Every entry in this file is a machine-learned estimate of what the listed functional would return, not a calculated or measured result. Some random noise has been added.

For a single manganese interstitial at the plane of contact between Ru$_2$Si and Ge(110) (remark: an idealized interface), ML-r²SCAN gives the segregation energy (negative when the best interface site is more stable than a site inside the semiconductor) as -2.8 eV.
Question: For the BSbV cluster in diamond-cubic Ge (Fd-3m), what is the vacancy-dopant cluster binding energy (amount by which the neutral cluster lies below all its isolated neutral parts) in ML-HSE? Answer: about 1.52 eV.
The table lists the ML-HSE binding energy of the complex (positive if bound) for neutral pair from neutral constituents for a vacancy of O next to S on O's site in α-Al2O3 (R-3c) as -0.1 eV.
The predicted segregation energy (dopant energy at the best interface site minus that inside the semiconductor) for an interface between Zn and SiGe(100) containing the sulfur interstitial (remark: an idealized interface), using ML-r²SCAN, is -2.4 eV.
Result for a defect pair of Mn at the Ge position and Sc at the Ge position in zinc-blende SiGe (an ordered alloy), ML-HSE level, Eb for neutral defects (> 0 is attractive): 1.28 eV.
For an interface holding 4.2 atoms of oxygen per square nanometre between Cu(001) and TiSi-terminated Mn5Si3-type Ti$_5$Si$_3$(0001) (remark: this method has passed no lab check, and failed one on pairs that react), we find the ML-r2SCAN+rVV10 interfacial work of separation (both surfaces relaxed, impurity retained by the one that binds it more strongly) to be about 1.9 J/m².
